Throughout this document, values are a machine-learned model's estimates of what the named functional would produce, not calculations or measurements. Some random noise has been added.

Applied to Cr on Si's site next to Sr on Si's site in Si2N2O (Cmc21), ML-DFT-HSE06 gives the binding energy (positive if they attract) (between neutral defects) as about 2.0 eV.
Next is a film of Zn(0001) on LaScO$_3$(100) with 9.5e14 P atoms per square centimetre at the interface (remark: not checked against measurements), where ML-DFT-r2SCAN puts the relaxed interfacial work of separation at about 0.8 J/m².
ML-DFT-HSE06 predicts the E_bind (energy cost of separating the pair) for neutral pair from neutral constituents for chlorine at the carbon position paired with chlorine at the carbon position (Cl(C)–Cl(C)) in zinc-blende silicon carbide to be about 0.3 eV.
As for Be on Ge's site next to Mn on Ge's site in diamond-cubic Ge (Fd-3m), the pair binding energy (neutral defects, energy cost of separating the pair) with ML-DFT-HSE06 comes out at -0.26 eV.
We report the ML-DFT-HSE06 binding energy Eb (positive = bound) for neutral defects for the (Sb_N + Sn_B) complex in h-BN as 2.5 eV.
Using ML-DFT-HSE06, we find that the binding energy (positive if they attract) (between neutral defects) for a nearest-neighbor $\mathrm{C_{i}}$–$\mathrm{Ag_{Ti}}$ pair in rutile (titanium dioxide) is 3.24 eV.
We report the ML-DFT-HSE06 association energy (neutral defects, positive means attraction) for Sn_{Zn}-Au_{i} in zinc-blende ZnSe (No. 216) as 1.9 eV.
For the dopant segregation energy for the Hf interstitial where W (bcc) meets SiGe(001) (remark: an idealized interface), the ML-DFT-r2SCAN value is -3.3 eV.
Applied to a nearest-neighbor Se<sub>P</sub>–V<sub>P</sub> pair in zinc-blende GaP (F-43m), ML-DFT-HSE06 gives the binding energy (neutral defects, energy released on pairing) as 1.2 eV.
Based on ML-DFT-r2SCAN, the best-site segregation energy (interface minus semiconductor interior) for Cu at an interstitial site at the interface of a-Al$_{0.9}$Mg$_{0.1}$O$_{1.45}$ on SiGe(001) (remark: an idealized interface; a learned potential made the glass) is estimated at -0.91 eV.
For a system consisting of a substitutional Zn atom sitting between the Lu film and the SiGe(001) surface (remark: an idealized interface), the ML-DFT-r2SCAN dopant segregation energy (positive if the dopant prefers the semiconductor interior to every interface site) is about -0.8 eV.
